Learned estimates of DFT results for real and hypothetical materials (not first-principles results)

Calculations on YSnIrSe5 (Cmc21) with ML-r2SCAN+rVV10 yield a direction-averaged coefficient of linear thermal expansion (CLTE) at room temperature of 9.0 10⁻⁶/K.